1. AlNb4N3 [P6_3/mmc, hexagonal], nitrogen vacancy migration, path: the easiest: ML-r²SCAN on a learned potential's paths migration barrier 3.01 eV